Estimated by a model fitted to DFT

estimated r2SCAN+rVV10 predicts that a film of VIr3 (111) on PrBr3 (10-10) (remark: this method failed a lab check: work of separation) has a work of separation of 0.56 J/m².

estimated r2SCAN+rVV10 gives a film of Cu (110) on Cs2ZrCl6 (100) (remark: this method failed a lab check: work of separation) a work of separation of 0.27 J/m².

estimated r2SCAN+rVV10 gives a film of YMg (100) on V3Sb (100) a work of separation of 2.72 J/m².

estimated r2SCAN+rVV10 predicts that a film of LiNbO2 (0001) on MoSe2 (0001) has a work of separation of 0.65 J/m².

estimated r2SCAN+rVV10 gives a film of PtIn2 (110) on AuSn4 (010) a work of separation of 1.26 J/m².

estimated r2SCAN+rVV10 gives Au(111) on OsB2(110) (ruthenium diboride structure) (remark: this method has passed no lab check, and failed one on pairs that react) a work of separation of 2.42 J/m².

estimated r2SCAN+rVV10 gives Pnma HfSi(110) on P4/mmm Ca3BN3(110) (remark: this method failed a lab check: work of separation) a work of separation of 1.88 J/m².

estimated r2SCAN+rVV10 gives a film of TiTe2 (0001) on NbB (001) a work of separation of 1.4 J/m².

estimated r2SCAN+rVV10 predicts that Pm-3n W(100) on R-3c AlF3(01-12) (remark: this method failed a lab check: work of separation) has a work of separation of 0.91 J/m².

estimated r2SCAN+rVV10 gives a film of Au (100) on Cu3NbS4 (100) (remark: this method failed a lab check: work of separation) a work of separation of 1.15 J/m².

estimated r2SCAN+rVV10 gives R3m GeTe(11-20) on R-3m KDyS2(10-14) a work of separation of 0.42 J/m².

estimated r2SCAN+rVV10 gives C2/m Ni3Sn4(20-1) on P4/nmm TaMoN(001) a work of separation of 1.52 J/m².

estimated r2SCAN+rVV10 gives a film of Hf5Ge3 (0001) on CoAl (110) a work of separation of 3.29 J/m².

estimated r2SCAN+rVV10 predicts that P213 PdGa(111) on Fm-3m ThO2(111) (remark: this method failed a lab check: work of separation) has a work of separation of 1.13 J/m².

estimated r2SCAN+rVV10 predicts that a film of Ba3SnO (110) on LaMg (110) has a work of separation of 0.83 J/m².

estimated r2SCAN+rVV10 gives a film of GaP (110) on RbHgF3 (110) a work of separation of 1.65 J/m².

estimated r2SCAN+rVV10 gives a film of La2BiO2 (103) on CuBSe2 (101) (remark: this method failed a lab check: work of separation) a work of separation of 0.98 J/m².

estimated r2SCAN+rVV10 predicts that I4/m Ti5Se4(100) on P63/mmc PtSb(10-10) has a work of separation of 0.6 J/m².

estimated r2SCAN+rVV10 gives a film of BeO (10-10) on RbPrSe2 (10-14) a work of separation of 0.78 J/m².

estimated r2SCAN+rVV10 predicts that Pnnm NiSb2(101) on Pmmn RuB2(001) has a work of separation of 2.48 J/m².

estimated r2SCAN+rVV10 predicts that a film of Hf (0001) on Ir2P (110) has a work of separation of 5.46 J/m².

estimated r2SCAN+rVV10 gives a film of BaNbO3 (100) on CaHBr (001) (remark: this method failed a lab check: work of separation) a work of separation of 0.58 J/m².

estimated r2SCAN+rVV10 predicts that Fm-3m Ir(100) on P63/mmc K3P(0001) (remark: this method failed a lab check: work of separation) has a work of separation of 1.01 J/m².

estimated r2SCAN+rVV10 predicts that a film of Ti2AlC (0001) on CaF2 (111) (remark: this method failed a lab check: work of separation) has a work of separation of 0.87 J/m².

estimated r2SCAN+rVV10 predicts that Ca (111) on B-terminated TiB2 (0001) (aluminium diboride structure) (remark: this method has passed no lab check, and failed one on pairs that react) has a work of separation of 3.71 J/m².

estimated r2SCAN+rVV10 gives Fm-3m NiO(100) on R-3m CuRhO2(01-12) a work of separation of 2.28 J/m².

estimated r2SCAN+rVV10 gives a film of Hf (0001) on MgAg (110) a work of separation of 2.69 J/m².

estimated r2SCAN+rVV10 gives a film of MoB (001) on MnPt (001) a work of separation of 4.32 J/m².

estimated r2SCAN+rVV10 gives a film of HoHg (110) on YTaO4 (001) (remark: this method failed a lab check: work of separation) a work of separation of 1.68 J/m².

estimated r2SCAN+rVV10 predicts that a film of Ni5Ge3 (100) on Y2SiO5 (10-1) (remark: this method failed a lab check: work of separation) has a work of separation of 1.37 J/m².

estimated r2SCAN+rVV10 gives a film of CaCrO4 (100) on SbI3 (0001) a work of separation of 0.25 J/m².

estimated r2SCAN+rVV10 predicts that a film of KMgF3 (110) on InGaP2 (112) [zincblende (110)] has a work of separation of 0.84 J/m².